# Learned estimates of DFT results for known or invented materials (not calculations)

Formula  Space group  System  Functional  Remark  Result
a-Ge₁₉Se₅₀O₃₁  -  -  ML-DFT-HSE06  a learned potential made the glass  estimated electronic gap not counting tail states 2.9 eV
Ni₄O₄Te  I4/mmm, no. 139  -  ML-DFT-r2SCAN  -  shear elastic modulus 52 GPa
NaAuAsS₃  P1̄, no. 2  -  ML-r2SCAN+rVV10  -  hole eff. mass 1.2 m_0
amorphous Co₄₃Pd₅₃Nb₄ alloy  -  -  ML-DFT-r2SCAN  a learned potential made the glass  energy of formation from the elements 0.1 eV per atom
amorphous 43.5SiO₂–21.8Al₂O₃–14.3Sc₂O₃–20.4TiO₂ (mol%)  -  -  an ML model of a learned potential  -  dens. 2.9 g/cm3
MnAsO₄  P2₁/c, no. 14  -  ML-HSE06, on the structure from r2SCAN+U  -  electronic part of the relative permittivity (εel) 3.8
Fd-3m LaRh2(110) on Pnma Ca2Ge(011)  -  -  ML-r2SCAN+rVV10 with HSE06 band edges  this method failed a lab check  Schottky barrier height for electrons 0.6 eV
film of cubic SrCl₂(111) on fcc Cu(100), fit 3  -  -  ML-r2SCAN+rVV10  this method failed a lab check  work of separation per unit area 0.6 J/m2
Sc5GaS5  C2/m  -  ML-DFT-r2SCAN  -  shear elastic modulus 52 GPa
TaN(100)/single-layer InSe contact  -  -  ML-r2SCAN+rVV10  -  work per unit area to rigidly separate the interface 2.6 J/m2
YNbGa  P4/nmm  -  ML-DFT-r2SCAN  -  intraband plasma frequency 3.6 eV
amorphous Fe₅₁Nb₂₈Cr₁₀Sc₁₁ alloy  -  -  ML-DFT-r2SCAN  a learned potential made the glass  energy of formation from the elements 0.2 eV per atom
YIr(BS3)2  R-3  -  ML-DFT-r2SCAN  -  estimated bandgap energy 1.7 eV
(010) Y₄Pd₉Fe₂₄ surface  Amm2, no. 38  -  ML-DFT-r2SCAN  -  work function Φ 3.9 eV
In₀.₉₃₇₅Ga₀.₀₆₂₅As₀.₅₆₂₅P₀.₄₃₇₅/In₀.₅₆₂₅Al₀.₄₃₇₅P heterojunction on InP(001)  -  -  ML-HSE06+SOC  this method failed a lab check  ΔEv (first layer relative to the second layer) 0.4 eV
(001) Li₂Si₃O₇ surface  P2₁/m, no. 11  -  ML-DFT-r2SCAN  -  ionization energy 6.8 eV
Tl(101̄0)/single-layer SnS contact  -  -  ML-r2SCAN+rVV10 with HSE06 band edges  this method failed a lab check  Schottky barrier height for electrons 0.7 eV
amorphous 64.9Al₂O₃–24.6ZrO₂–10.5Bi₂O₃ (mol%)  -  -  ML-r2SCAN+rVV10  a learned potential made the glass  dens. 4.5 g/cm3
Al₃Sc(111)–Sr-terminated SrHfO₃(101) interface  -  -  ML-r2SCAN+rVV10  this method failed a lab check  interface separation energy 1.1 J/m2
CaMnO3  Pm-3m  -  ML-r2SCAN+U and HSE06  -  electronic part of the relative permittivity (εel) 7.2
Ba2Pd6AlP  P4/nmm  -  ML-DFT-r2SCAN  -  bulk modulus B0 85 GPa
LaHf15VMoO36  P1  at 300 K  ML-DFT-r2SCAN  -  isotopically pure lattice thermal conductivity 5 W/m-K
(010) K₂AcPuO₆ surface  P2₁/c, no. 14  -  ML-DFT-r2SCAN  -  ionization energy 5.2 eV
(101̄0) LiSmGe surface  P6̄2m, no. 189  -  ML-RPBE  -  ΔE_ads(CO) at the RPBE level -1.2 eV